Estimated by a model fitted to DFT

According to ML-estimated r²SCAN+rVV10, ScAl₃(100) deposited on ScN(100) (remark: this method failed a lab check: work of separation) has a work of separation (WoS) of 1.3 J m-2.
According to ML-estimated r²SCAN+rVV10, Ti(0001) on Mo-ended Mo3Si(001) (A15 structure) (remark: this method has passed no lab check, and failed one on pairs that react) has an interfacial cleavage energy of 4.7 J m-2.